{"formula": "La-Rh-Cu compound La2Rh5Cu5", "sg": "Pmmm", "case": "point defect V_Cu⁰, Cu-rich chemical potentials", "xc": "ML-DFT (r2SCAN)", "defect formation energy [eV]": 1.2}
{"formula": "OP2", "sg": "Pbcn", "case": "point defect V_O⁰, O-rich chemical potentials", "xc": "ML-DFT (r2SCAN)", "defect formation energy [eV]": 3.1}